| crystal | symmetry | functional | energy of formation [eV per atom] |
|---|---|---|---|
| Ho$_3$Ni$_3$Sn$_4$VY | Pm, No. 6 | ML-r2SCAN meta-GGA | -0.66 |
| RhSe$_3$ | Pnma, No. 62 | ML-r²SCAN+rVV10 | -0.35 |